Estimates, from a fitted model

Fe7B6 (ML-estimated hardness: 14.9 GPa)